AgEuF6 in P-1, at 300 K | ML-r2SCAN+U | percent 4-phonon contribution to τ⁻¹ of heat-carrying phonons: 20
monoclinic BiPaTe4 in P2/m, No. 10, at a temperature of 300 K | ML-r2SCAN+rVV10 | percent 4-phonon contribution to τ⁻¹ of heat-carrying phonons: 10
rhombohedral FeMn2NbO6 in R3, No. 146, at a temperature of 300 K | ML-r2SCAN+U | percent 4-phonon contribution to τ⁻¹ of heat-carrying phonons: 8
rhombohedral SSe4Zn5 in R3m, No. 160, at a temperature of 300 K | ML-r2SCAN+rVV10 | percent 4-phonon contribution to τ⁻¹ of heat-carrying phonons: 15
trigonal CoO9Ra3Ta2 in P-3m1, No. 164, at a temperature of 300 K | ML-r2SCAN+U | percent 4-phonon contribution to τ⁻¹ of heat-carrying phonons: 6
monoclinic Ag2CdS2SiTe2 in P2, No. 3, at a temperature of 300 K | ML-r²SCAN | percent 4-phonon contribution to τ⁻¹ of heat-carrying phonons: 30
cubic Co5S8Zn in F-43m, No. 216, at a temperature of 300 K | ML-r²SCAN | percent 4-phonon contribution to τ⁻¹ of heat-carrying phonons: 3.7
orthorhombic B6Mn5O24Ta3Ti2 in Cmce, No. 64, at a temperature of 300 K | ML-r2SCAN+U | percent 4-phonon contribution to τ⁻¹ of heat-carrying phonons: 4.3
orthorhombic Ba2CdTe3 in Pnma, No. 62, at a temperature of 300 K | ML-r²SCAN | percent 4-phonon contribution to τ⁻¹ of heat-carrying phonons: 8
tetragonal AgInMg2Te4 in I-4, No. 82, at a temperature of 300 K | ML-r2SCAN+rVV10 | percent 4-phonon contribution to τ⁻¹ of heat-carrying phonons: 27
orthorhombic AgBaScTe3 in Cmcm, No. 63, at a temperature of 300 K | ML-r2SCAN+rVV10 | percent 4-phonon contribution to τ⁻¹ of heat-carrying phonons: 11
monoclinic AsLi3O4 in C2/m, No. 12, at a temperature of 300 K | ML-r²SCAN | percent 4-phonon contribution to τ⁻¹ of heat-carrying phonons: 9
monoclinic Cs2O3S6Zr2 in P21/m, No. 11, at a temperature of 300 K | ML-r2SCAN+rVV10 | percent 4-phonon contribution to τ⁻¹ of heat-carrying phonons: 16
monoclinic AsEu2HoO6 in P21/c, No. 14, at a temperature of 300 K | ML-r²SCAN | percent 4-phonon contribution to τ⁻¹ of heat-carrying phonons: 8
MnNb2O6 in Pbcn, at 300 K | ML-r2SCAN+U | percent 4-phonon contribution to τ⁻¹ of heat-carrying phonons: 4.5
orthorhombic O6PdPt2Zn in Cmmm, No. 65, at a temperature of 300 K | ML-r²SCAN | percent 4-phonon contribution to τ⁻¹ of heat-carrying phonons: 13